Surrogate-model predictions

1. 4H-SiC, 1NN complex of the Zn_C substitutional defect with Ru occupying one C site: surrogate HSE06 (remark: shallow levels aren't counted) thermodynamic +1/0 level above the valence band 1.57 eV